Estimated by a model fitted to DFT

We ran ML-estimated HSE06 on P on C's site next to S on Si's site in 4H-SiC in P63mc and found that its association energy (energy released on pairing) for neutral defects is 1.12 eV.
We ran ML-HSE06 on a Be substitutional on Hf paired with a Zr substitutional on Hf (BeHf–ZrHf) in ferroelectric orthorhombic HfO2 and found that its association energy (energy released on pairing) for (Be_Hf–Zr_Hf)′′ formed from Be_Hf′′ + Zr_Hf× is 0.12 eV.
We ran estimated HSE06 on a P substitutional on N paired with a Cr interstitial (P_N–Cr_i) in wurtzite GaN in P63mc and found that its association energy (energy released on pairing) for (P_N–Cr_i)× formed from P_N× + Cr_i× is 0.38 eV.